crystal, space group, functional, result
SrAsO₃, P2₁/m, ML-DFT-HSE06, estimated band gap Eg 4.87 eV
La19Mg9Al3, C2221, ML-DFT-r2SCAN, bulk resistivity at room temperature 259 μΩ·cm